# Neural-network predictions for known or invented materials

PrY₃Si₂S₁₀ [No. 5] by ML-r2SCAN (remark: without LO-TO splitting) => ω_max(Γ) 572 cm⁻¹
Tl₂Co(H₂Ge₂O₇)₂·2H₂O [No. 2] by ML-r2SCAN+U (remark: without LO-TO splitting) => ω_max(Γ) 3685 cm⁻¹
Ba₆Po₃Se₂S [No. 12] by ML-r2SCAN+rVV10 (remark: without LO-TO splitting) => ω_max(Γ) 164 cm⁻¹
C₇H₁₈N₂ [No. 36] by ML-r2SCAN+rVV10 (remark: without LO-TO splitting) => ω_max(Γ) 3291 cm⁻¹
ErInS3 [Pnma] by ML-r2SCAN (remark: without LO-TO splitting) => ω_max(Γ) 335 cm⁻¹
Ba₂Hf₃S₈ [No. 12] by ML-r2SCAN+rVV10 (remark: without LO-TO splitting) => ω_max(Γ) 354 cm⁻¹
Ba₃BiAlO₆ [No. 2] by ML-r2SCAN (remark: without LO-TO splitting) => ω_max(Γ) 719 cm⁻¹
Bi₂Se₂S [No. 62] by ML-HSE06+D3 (remark: without LO-TO splitting) => ω_max(Γ) 273 cm⁻¹